{"compound": "LiCa4InBi2Te3", "space_group": "#122", "system": "(110) face", "method": "ML-r2SCAN+rVV10", "IP [eV]": 4.24}
{"compound": "Ge2P2Se6", "space_group": "#14", "system": "(001) face", "method": "ML-r2SCAN+rVV10", "IP [eV]": 5.74}
{"compound": "calcium metavanadate (CaV2O6)", "space_group": "#2", "system": "(010) face", "method": "ML-DFT-r2SCAN", "IP [eV]": 7.94}
{"compound": "Cs2Ga2TeSe3", "space_group": "#1", "system": "(101) face", "method": "ML-DFT-r2SCAN", "IP [eV]": 4.73}
{"compound": "LaSeBr", "space_group": "Pbca", "system": "(010) surface", "method": "ML-DFT-r2SCAN", "IP [eV]": 6.26}
{"compound": "Cs4BeP2", "space_group": "R-3m", "system": "(0001) surface", "method": "ML-r2SCAN+U", "IP [eV]": 1.90}
{"compound": "Mg5Sc6As4Se20", "space_group": "P21", "system": "(100) surface", "method": "ML-r2SCAN+rVV10", "IP [eV]": 5.61}
{"compound": "sulfur monoxide (SO)", "space_group": "#1", "system": "(011) face", "method": "ML-DFT-r2SCAN", "IP [eV]": 6.62}